# A fitted model's guesses for materials that may not exist (not simulated directly)

tetragonal CrHfF6 in I4/mmm, no. 139, neutral V_Hf, in the hafnium-rich limit by ML-r²SCAN+U -> energy of formation 9.44 eV
orthorhombic Zn2VN3 in Cmc21, no. 36, Na_Zn by ML-HSE06 hybrid DFT (remark: further charges may be stable) -> (-/0) defect level above the top of the valence band 0.15 eV
Fm-3m Ag(110) on P42/mnm ZnSb2O6(100) by ML-r²SCAN+rVV10 with HSE06 band edges (remark: this method failed a lab check) -> n-type SBH -0.19 eV
TlAu2AsSe3S in P1, at 300 K by ML-r²SCAN+rVV10 -> lattice thermal conductivity without isotope scattering 0.41 W/m-K
amorphous As46Sb18P7Sr29 by ML-r²SCAN with HSE06's shift (remark: a learned potential made the glass; this method failed a lab check) -> predicted Tauc gap 1.22 eV
1L HfSe2 in contact with Ir(110) by ML-r²SCAN+rVV10 with HSE06 band edges (remark: this method failed a lab check) -> n-type SBH 0.42 eV
tetragonal Au2AgIn in I4/mmm, no. 139 by ML-r2SCAN meta-GGA -> predicted band-gap energy 0.00 eV
tetragonal TmCo2Si2 in I4/mmm, no. 139, (101)-oriented surface by ML-r2SCAN meta-GGA -> work function Φ 3.70 eV